Surrogate-model predictions for possibly hypothetical materials

Compound; Space group; System; Functional; Remark; Result
HgMgS2 (mercury magnesium sulfide); I-42d; -; ML-r2SCAN+rVV10; -; mean electron mass 0.207 electron masses
K2RbNaAs2O5; Cm; -; ML-DFT-r2SCAN; -; electronic permittivity 2.75
largely disordered PtY–amorphous alumina interface; -; -; ML-DFT-r2SCAN; a learned potential made the glass; unrelaxed work of separation 3.61 J/m²
CaMnAl2O6 (calcium manganese aluminum oxide); C2/c; -; ML-r2SCAN+U; -; hole mass 5.1 m_e
SrB4Se7; Pmn2_1; 300 K; ML-DFT-r2SCAN; -; isotopically pure lattice thermal conductivity 2.25 W/(m K)
intermetallic Zr2RuPtGa2; I-42d; -; ML-DFT-r2SCAN; without LO-TO splitting; top optical phonon 240 cm⁻¹
AuScTe3 (gold scandium telluride); I422; (411) slab; ML-r2SCAN+rVV10; -; work function 5.25 eV
BeSiAs2; P-42c; C-on-As substitution; ML-DFT-HSE06; further charges may be stable; transition level above valence band (0/-1) 0.05 eV